Surrogate-model predictions

Formula & Functional & Ideal work of separation [J/m^2] \\
\hline
cubic HfO$_2$(111)/cubic MnO(100) & ML-r2SCAN+rVV10 & 1.33 \\